* SrO3 (Aea2): ML-GW (G0W0@r2SCAN) predicted minimum vertical gap between the valence and conduction bands 5.73 eV
* Mg7V4Cu2Mo7O40 (P31m): ML-HSE06 predicted minimum vertical gap between the valence and conduction bands 3.24 eV
* BaCaPdO3 (Imm2): ML-r2SCAN predicted minimum vertical gap between the valence and conduction bands 0.92 eV
* LaAlAs2 (Pnma): ML-HSE06 predicted minimum vertical gap between the valence and conduction bands 0.53 eV